To the reader: each result here is what a machine-learned model estimates the named functional would give, not a calculation or measurement. Some random noise has been added.

In the surrogate DFT-HSE06 description of a complex of N at a site normally held by S and one Cl atom adsorbed on the sheet at nearest-neighbour separation in ML WS2, the neutral-pair binding energy (positive when the pair is more stable than its separate neutral parts) is about 1.70 eV.
Surrogate DFT-HSE06 predicts the pair binding energy (> 0 is attractive) for neutral defects for P on Zn's site next to interstitial Pd in wurtzite ZnO (P63mc) to be about 1.6 eV.
The surrogate DFT-HSE06 result for the binding energy (positive if they attract) (between neutral defects) of the (As_N + Ni_Ga) complex in wurtzite GaN is 2.0 eV.
With exchange and correlation described by surrogate DFT-HSE06, the binding energy Eb (neutral defects, positive if bound) for an Al interstitial defect paired with Br at the O position in rutile titania (P42/mnm) is about -0.87 eV.
The surrogate DFT-HSE06 value of the binding energy (positive if they attract) (between neutral defects) for a H–Sb defect pair (H$_{i}$–Sb$_{O}$) in HfZrO$_4$ (Pc, #7, long-range-ordered alloy) is about 2.4 eV.
The surrogate DFT-HSE06 number for the binding energy for neutral defects (> 0 is attractive) of the Hf–Cu complex (Hf_Cd–Cuᵢ) in cadmium(II) telluride is about 0.9 eV.
Property: binding energy (positive if they attract) (between neutral defects); system: Cl on C's site next to interstitial Hf in 4H-SiC (P63mc); surrogate DFT-HSE06 value: 1.09 eV.
Density functional theory with surrogate DFT-HSE06 puts the E_bind (neutral pair from neutral constituents, > 0 is attractive) for Pt in an interstitial position neighboring Br replacing N (Ptᵢ–Br_N) in β-N₄Si₃ at 0.67 eV.
Estimated E_bind (energy cost of separating the pair) for neutral pair from neutral constituents for interstitial Cl next to interstitial Na in ZrSiO4 (I41/amd) (surrogate DFT-HSE06): about 4.74 eV.
For the (O_i + Nb_i) complex in diamond (C), the association energy for neutral defects (positive = bound) at the surrogate DFT-HSE06 level of theory is 4.9 eV.
When a vacancy of O next to interstitial Mn in hexagonal La2O3 (P-3m1) is treated with surrogate DFT-HSE06, the pair binding energy (neutral defects, positive means attraction) is 1.4 eV.
Modelling Mn on Sc's site next to S on O's site in cubic Sc2O3 (Ia-3) with surrogate DFT-HSE06, one finds that the association energy for neutral defects (isolated defects minus complex) is about 1.41 eV.
For a substitutional H impurity at the O site neighboring a substitutional F impurity at the O site in hafnium zirconate (Pc, ordered alloy), the surrogate DFT-HSE06 complex binding energy for neutral defects (energy released on pairing) is 2.6 eV.
With surrogate DFT-HSE06, the E_bind for neutral defects (energy cost of separating the pair) for Ge on Al's site next to Mn on La's site in rhombohedral LaAlO3 (R-3c) is 0.7 eV.
Density functional theory with surrogate DFT-HSE06 puts the binding energy (positive if they attract) (between neutral defects) for the Zr_C-Ni_i complex in diamond (carbon) at 2.5 eV.
According to surrogate DFT-HSE06, the pairing energy (energy cost of separating the pair) for neutral defects for interstitial Pt next to interstitial vanadium in rhombohedral LaAlO3 (R-3c) equals 1.01 eV.
In the surrogate DFT-HSE06 description of the N<sub>S</sub>–Sc<sub>W</sub> complex in 2H-WS<sub>2</sub> (P6<sub>3</sub>/mmc), the association energy for neutral defects (positive if bound) is 0.5 eV.
